Estimates, from a fitted model

Ca3Be2V4H10O20 is characterized by a room-temperature ML-estimated bulk modulus of 56 GPa.

CrTi4S8 is characterized by a room-temperature ML-estimated bulk modulus of 86 GPa.

Zr(TeO4)2 is characterized by a room-temperature ML-estimated bulk modulus of 169 GPa.

BiN0.4Au1.6 is characterized by a room-temperature ML-estimated bulk modulus of 102 GPa.

OsC2 [No. 58] is characterized by a room-temperature ML-estimated bulk modulus of 397 GPa.

PrFe2RuO6 is characterized by a room-temperature ML-estimated bulk modulus of 127 GPa.

B0.8Al0.2 is characterized by a room-temperature ML-estimated bulk modulus of 223 GPa.

SrMnH9 is characterized by a room-temperature ML-estimated bulk modulus of 32.2 GPa.